Task: estimate the ML-r²SCAN result for tetragonal Zr2MoAl2 (P4/mbm).
Answer: resistivity times mean free path along worst axis 20.9 ×10⁻¹⁶ Ω m²